Machine-learning estimates for materials that may not exist (not simulated directly):

Crystal  Symmetry  Case  Functional  Result
CsCO2Br  P21/m  -  ML-r²SCAN shifted to the HSE06 gap  Abbe's number 39.3
RbNa2AsO4  I-42m  -  ML-r²SCAN  vibrational contribution to the free energy at 100 K 54.7 meV/atom
ZrSc₂C₄  #123  -  ML-r²SCAN  volumetric mass density 4.43 g/cm^3
Mn₃Sc₂Dy₃Te₁₁  #146  at 300 K  ML-r²SCAN+rVV10  percent of lattice heat conduction due to interband phonon tunneling 16.4
La3YGa10Si6  Ibam  -  ML-r²SCAN  Fermi-surface rms average of v_F 5.87 ×10⁵ m/s
Ga₂RuBa₃  #63  -  ML-r²SCAN+rVV10  magnitude of the spin polarisation P at the Fermi energy 3.0 %
C₁₀H₁₀TiNO₃  #5  -  ML-r²SCAN+rVV10  stiffness coefficient c13 12 GPa
CsHICl  #6  -  ML-r²SCAN+rVV10 shifted to the HSE06 gap  589 nm refractive index 1.73